{"formula": "trigonal LaYCoGe3Rh2", "sg": "P3m1", "xc": "ML-PBEsol + SOC", "electrical resistivity at 300 K [micro-ohm cm]": 41.0}
{"formula": "tetragonal Pt3IrSr2As4", "sg": "P-4m2", "xc": "ML-r2SCAN", "E_form [eV per atom]": -0.78}
{"formula": "orthorhombic Mg5Sc2Si12Ag5", "sg": "Cmmm", "xc": "ML-r2SCAN", "free-carrier plasma frequency [eV]": 3.52}
{"formula": "monoclinic PdCuSe4", "sg": "C2/m", "xc": "ML-r2SCAN", "predicted electronic band gap [eV]": 0.00}
{"formula": "tetragonal NaMgAs(001) on a rhombohedral Ba2BiSbO6(11-20) substrate", "xc": "ML-r²SCAN+rVV10 with HSE06 band edges", "valence band offset Ev(NaMgAs) − Ev(Ba2BiSbO6) [eV]": 1.75}
{"formula": "a-Si-Al-Hf-O-N (cation ratio Si:Al:Hf = 58:29:13, N/(N+O) = 0.27)", "xc": "ML-r²SCAN+rVV10", "remark": "a learned potential made the glass", "ΔEf [eV per atom]": -2.54}
{"formula": "monoclinic InBeAgS3", "sg": "Cm", "xc": "ML-r²SCAN+rVV10", "me* [m_e]": 0.252}
{"formula": "a-GeZrPbSiOx (Ge:Zr:Pb:Si = 42:31:16:11)", "xc": "ML-r2SCAN", "remark": "a learned potential made the glass", "εs": 12.3}
{"formula": "(100) orthorhombic CuSrS2 surface", "sg": "Cmcm", "xc": "ML-PBEsol", "E_surf [J m⁻²]": 0.49}
{"formula": "(010) orthorhombic BiSnFr surface", "sg": "Pnma", "xc": "ML-r2SCAN", "ionisation energy [eV]": 3.63}
{"formula": "rhombohedral Ti2MnGeO6", "sg": "R3", "xc": "ML-r²SCAN+U and HSE06", "static dielectric constant": 38.8}
{"formula": "amorphous Si57Mg30Y13 oxide", "xc": "ML-r2SCAN", "remark": "a learned potential made the glass", "predicted bandgap energy with band tails included [eV]": 4.51}
{"formula": "tetragonal CdMn2GeTe4", "sg": "I-42m", "case": "vanadium substituting for cadmium", "xc": "ML-HSE06", "remark": "further charges may be stable", "(+1/0) donor level above the valence band [eV]": 0.21}
{"formula": "Mg(0001) on a Ti-ended orthorhombic perovskite-structured CaTiO3(010) substrate", "xc": "ML-r²SCAN+rVV10 with HSE06 band edges", "n-SBH [eV]": 0.07}
{"formula": "monoclinic HfCa2Ba2Si2O10", "sg": "Cc", "xc": "ML-r2SCAN", "remark": "without LO-TO splitting", "highest Γ-point phonon frequency [cm-1]": 992}
{"formula": "Ba3BeSe4", "sg": "I-42m", "xc": "ML-r2SCAN", "hole effective mass [m_e]": 0.89}